Machine-learning estimates, not calculations

Compound	Theory	Remark	Result
Pm-3m Pd3Sn(100) on Fm-3m LaTe(100)	surrogate r2SCAN+rVV10	-	work of separation per unit area 2.61 J m-2
Immm Sr2PdO3 (001) covered by P6_3/mcm Hf5Si3 (0001)	surrogate r2SCAN+rVV10	this method failed a lab check: work of separation	work of separation per unit area 2.07 J m-2
I4/mcm Fe2B (101) covered by I4/mcm TiSb2 (101)	surrogate r2SCAN+rVV10	-	work of separation per unit area 2.84 J m-2
P6_3/mmc LiO (10-10) covered by Fm-3m TaN (100)	surrogate r2SCAN+rVV10	this method failed a lab check: work of separation	work of separation per unit area 4.52 J m-2
Fd-3m LiGa(100) on C2/m TiO(201)	surrogate r2SCAN+rVV10	-	work of separation per unit area 1.97 J m-2
P6_3/mmc Ti (10-10) covered by Fd-3m HfMo2 (111)	surrogate r2SCAN+rVV10	-	work of separation per unit area 5.35 J m-2
C2/m CuAl (11-2) covered by Fm-3m Pb (110)	surrogate r2SCAN+rVV10	-	work of separation per unit area 1.73 J m-2
Pb (001)–calcite-type MgCO3 (10−14) interface	surrogate r2SCAN+rVV10	this method failed a lab check: a work of adhesion's change between two substrates	interface separation energy 0.32 J m-2
P4/mmm PdHg (101) covered by P6_3/mmc Ru (0001)	surrogate r2SCAN+rVV10	-	work of separation per unit area 3 J m-2
Cmc2_1 BaZnF4 (110) covered by P6_3/mmc V2AlC (0001)	surrogate r2SCAN+rVV10	this method failed a lab check: work of separation	work of separation per unit area 1.67 J m-2
P-6m2 NbN(10-10) on Pm-3m HoRh(111)	surrogate r2SCAN+rVV10	-	work of separation per unit area 2.75 J m-2
I4/mcm Hf2Ge(101) on I41/amd Sn(101)	surrogate r2SCAN+rVV10	-	work of separation per unit area 2.43 J m-2
P6_3/mmc Hf (10-10) covered by P4/mmm TiAl (110)	surrogate r2SCAN+rVV10	-	work of separation per unit area 3.35 J m-2
Pm-3m AuZn (110) covered by Pm-3m FeCo (110)	surrogate r2SCAN+rVV10	-	work of separation per unit area 3.39 J m-2
I-42d AgAlS2 (101) covered by I4_1md NbP (103)	surrogate r2SCAN+rVV10	this method failed a lab check: work of separation	work of separation per unit area 0.95 J m-2
R-3c Al2O3 (0001) covered by P-3m1 PdTe2 (0001)	surrogate r2SCAN+rVV10	this method failed a lab check: work of separation	work of separation per unit area 0.48 J m-2
Os (0001)–rhombohedral trifluoride-type AlF3 (01−12) interface	surrogate r2SCAN+rVV10	this method failed a lab check: a work of adhesion's change between two substrates	interface separation energy 0.46 J m-2
Pca2_1 ZrO2 (100) covered by Fm-3m ZrN (100)	surrogate r2SCAN+rVV10	this method failed a lab check: work of separation	work of separation per unit area 1.97 J m-2
F-43m TiPtGe(110) on Cmcm Sr3Sn2O7(100)	surrogate r2SCAN+rVV10	-	work of separation per unit area 1.56 J m-2
P2_1/c Ba3As14 (010) covered by Fm-3m Al (111)	surrogate r2SCAN+rVV10	this method failed a lab check: work of separation	work of separation per unit area 0.68 J m-2
P4/mmm MnIr (112) covered by P-31m Ta2N (10-10)	surrogate r2SCAN+rVV10	-	work of separation per unit area 4.23 J m-2
Fd-3m LiGa (100) covered by Fm-3m ThGe (100)	surrogate r2SCAN+rVV10	-	work of separation per unit area 1.68 J m-2
P6_3/mmc Ru2B3 (10-10) covered by P4_2/mnm IrO2 (100)	surrogate r2SCAN+rVV10	-	work of separation per unit area 3.6 J m-2
P6/mmm NbAu2 (10-11) covered by I-4 Zr3Te (110)	surrogate r2SCAN+rVV10	-	work of separation per unit area 3.8 J m-2
P6_3/mmc PtSb (10-10) covered by Fm-3m Al (110)	surrogate r2SCAN+rVV10	-	work of separation per unit area 1.74 J m-2
I4/mmm Gd2BiO2 (001) covered by Fm-3m VN (100)	surrogate r2SCAN+rVV10	-	work of separation per unit area 2.39 J m-2
Fd-3m YNi2(100) on P42/nmc HgI2(001)	surrogate r2SCAN+rVV10	this method failed a lab check: work of separation	work of separation per unit area 2.06 J m-2
Pmmn Ag3Sn (100) covered by P6/mmm ThNi2 (0001)	surrogate r2SCAN+rVV10	-	work of separation per unit area 2.51 J m-2
Pm-3m PrCd (100) covered by Pm-3m ScAl3 (100)	surrogate r2SCAN+rVV10	-	work of separation per unit area 2.07 J m-2
Pt(001) on AlPO4(10−12) (berlinite structure)	surrogate r2SCAN+rVV10	this method failed a lab check: a work of adhesion's change between two substrates	interface separation energy 0.69 J m-2
P2_1/m Nb2Se3 (10-1) covered by P6_3/mmc Pt2Si3 (0001)	surrogate r2SCAN+rVV10	-	work of separation per unit area 0.89 J m-2
Pna2_1 MgSiN2 (010) covered by Cmc2_1 Si2N2O (100)	surrogate r2SCAN+rVV10	-	work of separation per unit area 3.41 J m-2